Estimates for ideal, clean interfaces

rhombohedral RbErO2(0001) with a cubic LaPd3(111) overlayer was studied in ML-predicted r2SCAN+rVV10 (remark: this method failed a lab check: work of separation), where its work of separation W_sep equals 0.4 J/m2.
Fm-3m Pt(110) on Pnma LaLuO3(100) was studied in ML-predicted r2SCAN+rVV10 (remark: this method failed a lab check: work of separation), where its work of separation W_sep equals 1.9 J/m2.
Within ML-predicted r2SCAN+rVV10, Co(0001) on V-ended V3Si(111) (A15 structure) (remark: this method has passed no lab check, and failed one on pairs that react) is found to have a work of separation W_sep of 4.4 J/m2.
Within ML-predicted r2SCAN+rVV10, cubic GaSb(110) with a rhombohedral Ni3Se2(10-11) overlayer (remark: this method failed a lab check: work of separation) is found to have a work of separation W_sep of 0.8 J/m2.
C2/m Pt3Si(10-1) on P42/mnm IrO2(100) was studied in ML-predicted r2SCAN+rVV10, where its work of separation W_sep equals 2.6 J/m2.
Within ML-predicted r2SCAN+rVV10, cubic NbRuSb(100) with a cubic FeCo(110) overlayer (remark: this method failed a lab check: work of separation) is found to have a work of separation W_sep of 3.1 J/m2.
Within ML-predicted r2SCAN+rVV10, cubic BaS(100) with a L-Mg2NF(001) overlayer is found to have a work of separation W_sep of 0.6 J/m2.
α-CaF2(110) with a cubic ScNiSb(110) overlayer was studied in ML-predicted r2SCAN+rVV10, where its work of separation W_sep equals 0.8 J/m2.